# Machine-learning estimates for materials that may not exist (not first-principles results)

Crystal & Symmetry & System & Functional & Result \\
\hline
MgBe3As8P4 & I-4 & at 300 K & ML-r2SCAN & lattice thermal conductivity κ$_{pure}$ of isotopically pure material 19.7 W/(m K) \\
cubic silver oxide & Pn$\bar{3}$m, No. 224 & - & ML-r2SCAN & average lattice thermal conductivity κ$_L$ at 300 K without isotope scattering (Boltzmann transport equation, r2SCAN) 2.14 W/(m K) \\
orthorhombic Ni$_2$OS & Pmmn, No. 59 & - & ML-r2SCAN & average lattice thermal conductivity κ$_L$ at 300 K without isotope scattering (Boltzmann transport equation, r2SCAN) 7.2 W/(m K) \\
triclinic ordered KMnBr$_{1.5}$Cl$_{1.5}$ & P1, No. 1 & evaluated at temperature T = 300 K & ML-r2SCAN+U+rVV10 & lattice thermal conductivity κ$_{pure}$ of isotopically pure material 0.58 W/(m K) \\
monoclinic Li$_5$Ti(PO$_4$)$_2$ & Pm, No. 6 & - & ML-r2SCAN & average lattice thermal conductivity κ$_L$ at 300 K without isotope scattering (Boltzmann transport equation, r2SCAN) 5.4 W/(m K) \\
triclinic tungsten dinitride & P$\bar{1}$, No. 2 & evaluated at temperature T = 300 K & ML-r2SCAN+rVV10 & lattice thermal conductivity κ$_{pure}$ of isotopically pure material 21.0 W/(m K) \\
trigonal Mg$_2$BeO$_3$ & P$\bar{3}$m1, No. 164 & evaluated at temperature T = 300 K & ML-r2SCAN+U & lattice thermal conductivity κ$_{pure}$ of isotopically pure material 21.5 W/(m K) \\
orthorhombic ordered Al$_{0.3}$In$_{0.5}$Ga$_{0.2}$As & Pmc2$_1$, No. 26 & evaluated at temperature T = 300 K & ML-r2SCAN+rVV10 & lattice thermal conductivity κ$_{pure}$ of isotopically pure material 14.2 W/(m K) \\
orthorhombic Al$_4$TiO$_8$ & Pmmm, No. 47 & - & ML-r2SCAN+rVV10 & average lattice thermal conductivity κ$_L$ at 300 K without isotope scattering (Boltzmann transport equation, r2SCAN) 19.8 W/(m K) \\
monoclinic Ba$_2$ZnSbP & P2$_1$/m, No. 11 & evaluated at temperature T = 300 K & ML-r2SCAN+rVV10 & lattice thermal conductivity κ$_{pure}$ of isotopically pure material 1.77 W/(m K) \\
monoclinic Fe$_7$Ti$_3$O$_{15}$ & Cc, No. 9 & evaluated at temperature T = 300 K & ML-r2SCAN+U & lattice thermal conductivity κ$_{pure}$ of isotopically pure material 4.6 W/(m K) \\
orthorhombic CsLaHgS$_3$ & Cmcm, No. 63 & - & ML-r2SCAN+rVV10 & average lattice thermal conductivity κ$_L$ at 300 K without isotope scattering (Boltzmann transport equation, r2SCAN) 1.00 W/(m K) \\
BaWO4 & P21/c & temperature: 300 & ML-r2SCAN & average lattice thermal conductivity κ$_L$ at 300 K without isotope scattering (Boltzmann transport equation, r2SCAN) 1.16 W/(m K) \\
triclinic DyLu$_3$MoO$_8$F & P$\bar{1}$, No. 2 & evaluated at temperature T = 300 K & ML-r2SCAN & lattice thermal conductivity κ$_{pure}$ of isotopically pure material 3.9 W/(m K) \\
orthorhombic scandium thiophosphate & Cmc2$_1$, No. 36 & evaluated at temperature T = 300 K & ML-r2SCAN & lattice thermal conductivity κ$_{pure}$ of isotopically pure material 4.2 W/(m K) \\
LiAlGeTe4 & I-4 & temperature: 300 & ML-r2SCAN & average lattice thermal conductivity κ$_L$ at 300 K without isotope scattering (Boltzmann transport equation, r2SCAN) 2.91 W/(m K) \\
tetragonal Li$_3$Cd$_8$VS$_{12}$ & P$\bar{4}$, No. 81 & evaluated at temperature T = 300 K & ML-r2SCAN+rVV10 & lattice thermal conductivity κ$_{pure}$ of isotopically pure material 2.99 W/(m K) \\
hexagonal YCo$_3$S$_6$ & P6$_3$22, No. 182 & temperature: 300 & ML-r2SCAN & average lattice thermal conductivity κ$_L$ at 300 K without isotope scattering (Boltzmann transport equation, r2SCAN) 9.2 W/(m K) \\
orthorhombic Al$_2$GeSb$_2$ & Imm2, No. 44 & - & ML-r2SCAN+rVV10 & average lattice thermal conductivity κ$_L$ at 300 K without isotope scattering (Boltzmann transport equation, r2SCAN) 34 W/(m K) \\
CuZnBr4 & I41cd & temperature: 300 & ML-r2SCAN & average lattice thermal conductivity κ$_L$ at 300 K without isotope scattering (Boltzmann transport equation, r2SCAN) 0.49 W/(m K) \\
LaBr2F & Pnma & - & ML-r2SCAN & average lattice thermal conductivity κ$_L$ at 300 K without isotope scattering (Boltzmann transport equation, r2SCAN) 1.41 W/(m K) \\
SbNOF8 & P1 & temperature: 300 K & ML-r2SCAN & lattice thermal conductivity κ$_{pure}$ of isotopically pure material 0.75 W/(m K) \\
monoclinic sodium niobate & C2/c, No. 15 & evaluated at temperature T = 300 K & ML-r2SCAN & lattice thermal conductivity κ$_{pure}$ of isotopically pure material 1.97 W/(m K) \\
monoclinic Ta$_2$HgBiPO$_{10}$ & Cc, No. 9 & evaluated at temperature T = 300 K & ML-r2SCAN & lattice thermal conductivity κ$_{pure}$ of isotopically pure material 1.33 W/(m K) \\
rhombohedral Li$_2$Mg$_2$GeTe & R$\bar{3}$m, No. 166 & - & ML-r2SCAN & average lattice thermal conductivity κ$_L$ at 300 K without isotope scattering (Boltzmann transport equation, r2SCAN) 3.3 W/(m K) \\
Ga2BN3 & Imm2 & at 300 K & ML-r2SCAN & lattice thermal conductivity κ$_{pure}$ of isotopically pure material 69 W/(m K) \\
tetragonal praseodymium oxychloride & P4/nmm, No. 129 & evaluated at temperature T = 300 K & ML-r2SCAN & lattice thermal conductivity κ$_{pure}$ of isotopically pure material 6.1 W/(m K) \\
monoclinic ZnBe$_4$Te$_5$ & P2$_1$, No. 4 & - & ML-r2SCAN+rVV10 & average lattice thermal conductivity κ$_L$ at 300 K without isotope scattering (Boltzmann transport equation, r2SCAN) 23.7 W/(m K) \\
monoclinic Ta$_7$Ti$_7$Al$_8$BiO$_{45}$ & P2/m, No. 10 & evaluated at temperature T = 300 K & ML-r2SCAN & lattice thermal conductivity κ$_{pure}$ of isotopically pure material 4.8 W/(m K) \\
cubic Y$_2$Lu$_4$Cd$_3$S$_{12}$ & Fd$\bar{3}$m, No. 227 & evaluated at temperature T = 300 K & ML-r2SCAN & lattice thermal conductivity κ$_{pure}$ of isotopically pure material 4.3 W/(m K) \\
Au2O2S & C2/m & at 300 K & ML-r2SCAN+rVV10 & lattice thermal conductivity κ$_{pure}$ of isotopically pure material 7.3 W/(m K) \\
orthorhombic Fr$_2$ZrS$_3$ & Cmcm, No. 63 & evaluated at temperature T = 300 K & ML-r2SCAN+rVV10 & lattice thermal conductivity κ$_{pure}$ of isotopically pure material 0.76 W/(m K) \\